Estimated by a model fitted to DFT

At the ML-HSE06 level, a silicon-on-nitrogen antisite paired with a manganese substitutional on silicon (Si_N–Mn_Si) in beta-Si3N4 (remark: shallow levels aren't counted) shows a (+/0) CTL below the CBM of 4.01 eV.
According to ML-estimated HSE06, a zinc substitutional on zirconium paired with an iron substitutional on zirconium (Zn_Zr–Fe_Zr) in monoclinic ZrO2 [No. 14] (remark: shallow levels aren't counted) has a (3−/4−) CTL below the CBM of 1.49 eV.
At the ML-HSE06 level, an aluminum vacancy paired with a lithium substitutional on aluminum (V_Al–Li_Al) in corundum (Al2O3) (remark: shallow levels aren't counted) shows a (+/0) CTL below the CBM of 7.04 eV.